Calculated results with some random noise added

| crystal | system | theory | remark | binding energy (positive if they attract) (N_O(-1) + Si_Hf(-2) → N_O–Si_Hf(-3)) [eV] |
|---|---|---|---|---|
| monoclinic HfO2 | N on the O site next to a Si atom occupying a Hf site | approximate HSE06 | some electrons of N_O–Si_Hf(-3) may be the host's own; some electrons of Si_Hf(-2) may be the host's own | -0.58 |